{"formula": "I4/mcm Co2B(110) on R-3 ZnPdF6(0001), fit 2", "xc": "ML-r2SCAN+rVV10", "remark": "this method failed a lab check", "work of separation (WoS) [J/m2]": 3.61}